# Surrogate-model predictions (not first-principles results)

compound	space group	system	method	result
orthorhombic Ni3Cu3TiLa6P11	No. 44	-	ML-r²SCAN	interband contribution to ε2 at 1 eV 18.3
cubic Ni31Co2GaTaHf	No. 225	-	ML-r²SCAN	imaginary dielectric function ε2(633 nm) 24.2
orthorhombic Rh4NiV3	No. 51	-	ML-r²SCAN	C66 135.0 GPa
tetragonal Ni2Ga4YLaCa2	No. 107	-	ML-r²SCAN	DOS at the Fermi level (SOC included) 0.67 per eV per atom
Ag4Si2S5	P-1	-	ML-r²SCAN+SOC	spin splitting ΔCB 0.0 meV
ZnSc4P2S	P-6m2	neutral S vacancy, S-rich	ML-r²SCAN	formation energy without structural relaxation 4.78 eV
cubic ordered Ga0.125Al0.875	No. 225	-	ML-r²SCAN	reflectance at 633 nm 88.1 %
tetragonal Ir2PdHf2	No. 127	-	ML-r²SCAN	percentage of solar radiation absorbed by an opaque slab 42.6 %
orthorhombic GaZnPt2Sr2	No. 72	-	ML-r²SCAN	visible transmittance T_vis at a film thickness of 10 nm 32.5 %
Ca2IrSi	P21/m	-	ML-r²SCAN	reflectance at 633 nm 49.9 %
TaN(10-11) [P-62m] on top of tetragonal YSi2(103)	-	-	ML-r²SCAN+rVV10	Φ(film) − Φ(substrate) -0.25 eV
In0.25Al0.75As/In0.5625Ga0.4375As0.625P0.375 on GaAs(001)	-	-	ML-HSE06+SOC	predicted band gap Eg of the second layer 1.09 eV